Estimated by a model fitted to DFT

{"formula": "P63/mmc Mg(10-10) on R-3m NaHF2(01-12)", "xc": "ML-predicted r2SCAN+rVV10", "remark": "this method failed a lab check: work of separation", "interfacial work of separation [J/m^2]": 0.44}